Approximate values from a learned model for materials that may not exist (not simulated directly).

With ML-r2SCAN+rVV10, we obtain for RbNa2Sr2P4 in Pna21 a density-of-states mass of conduction electrons of 2.6 m_0.
Calculations on Zn2W3O8 in R3m, No. 160 with ML-r2SCAN yield a density-of-states mass of conduction electrons of 9 m_0.
With ML-r2SCAN, we obtain for La3NiBiS7 in P63 a density-of-states mass of conduction electrons of 8 m_0.
Calculations on AcScAg6Po3Te3 in Cm with ML-r2SCAN+rVV10 yield a density-of-states mass of conduction electrons of 0.24 m_0.
Calculations on Ge6H6N2O2Te in P21/c, No. 14 with ML-r2SCAN+rVV10 yield a density-of-states mass of conduction electrons of 2.2 m_0.
Calculations on C18H11N3O2 in P212121 with ML-r2SCAN+rVV10 yield a density-of-states mass of conduction electrons of 8 m_0.
Calculations on ZnGeSiO5 in P-1, No. 2 with ML-r2SCAN yield a density-of-states mass of conduction electrons of 0.4 m_0.
Calculations on Cd(SeH)Br in P63mc, No. 186 with ML-r2SCAN+rVV10 yield a density-of-states mass of conduction electrons of 0.3 m_0.
Calculations on Ca5Cr5O14 in C2/m, No. 12 with ML-r2SCAN+U yield a density-of-states mass of conduction electrons of 9 m_0.
With ML-r2SCAN, we obtain for FrOH in Pnma a density-of-states mass of conduction electrons of 0.4 m_0.
Calculations on AgP3O5 in C2/m, No. 12 with ML-r2SCAN yield a density-of-states mass of conduction electrons of 2.2 m_0.
With ML-r2SCAN+U, we obtain for MgAg4O8 in P1, No. 1 a density-of-states mass of conduction electrons of 3 m_0.
Calculations on Sr5As8Mn4O21 in I4/m, No. 87 with ML-r2SCAN+U yield a density-of-states mass of conduction electrons of 1.4 m_0.
With ML-r2SCAN+rVV10, we obtain for Cs4CdPb6Cl18 in Pnma, No. 62 a density-of-states mass of conduction electrons of 1.2 m_0.
Calculations on LaFeF6 in Fm-3m, No. 225 with ML-r2SCAN+U yield a density-of-states mass of conduction electrons of 40 m_0.
Calculations on KRbCaPaF8 in P-4, No. 81 with ML-r2SCAN yield a density-of-states mass of conduction electrons of 17 m_0.
With ML-r2SCAN, we obtain for Rb2Ag4Te3 in R32, No. 155 a density-of-states mass of conduction electrons of 0.19 m_0.
With ML-r2SCAN+rVV10, we obtain for Ba20H32Ag2N6O6P2 in P-1 a density-of-states mass of conduction electrons of 3 m_0.
Calculations on KPaF6 in Cmme, No. 67 with ML-r2SCAN+rVV10 yield a density-of-states mass of conduction electrons of 37 m_0.
Calculations on KNa4F7 in Cm, No. 8 with ML-r2SCAN yield a density-of-states mass of conduction electrons of 11 m_0.
With ML-r2SCAN, we obtain for Tl2KAgF6 in I4/m, No. 87 a density-of-states mass of conduction electrons of 3 m_0.
With ML-r2SCAN+rVV10, we obtain for Pb12H9FN2O2Fe in P-1, No. 2 a density-of-states mass of conduction electrons of 0.8 m_0.
Calculations on BaP3 in C2/m with ML-r2SCAN yield a density-of-states mass of conduction electrons of 0.6 m_0.
Calculations on CoW3(PO4)6 in P1, No. 1 with ML-r2SCAN+U yield a density-of-states mass of conduction electrons of 4 m_0.
Calculations on CsNaWS4 in P21/m, No. 11 with ML-r2SCAN+rVV10 yield a density-of-states mass of conduction electrons of 1.9 m_0.
Calculations on Cs2Na12Te7 in P-3 with ML-r2SCAN yield a density-of-states mass of conduction electrons of 0.25 m_0.
With ML-r2SCAN, we obtain for Ra3WO5Br2 in Cmcm, No. 63 a density-of-states mass of conduction electrons of 2.7 m_0.
Calculations on CdGa2Se4 in I422, No. 97 with ML-r2SCAN+rVV10 yield a density-of-states mass of conduction electrons of 0.16 m_0.
Calculations on MgCr4O8Cl4 in P1, No. 1 with ML-r2SCAN+U yield a density-of-states mass of conduction electrons of 7 m_0.
Calculations on KHSnO2 in Cmcm, No. 63 with ML-r2SCAN yield a density-of-states mass of conduction electrons of 0.6 m_0.
Calculations on C11H10N2O3 in P21/m, No. 11 with ML-r2SCAN+rVV10 yield a density-of-states mass of conduction electrons of 7 m_0.
Calculations on HgZr2I6 in P-31m, No. 162 with ML-r2SCAN+rVV10 yield a density-of-states mass of conduction electrons of 4 m_0.